ML estimates for possibly hypothetical materials.

[ML-r2SCAN meta-GGA] Sc4AgZn2Ga (R-3m): plasma frequency = 3.68 eV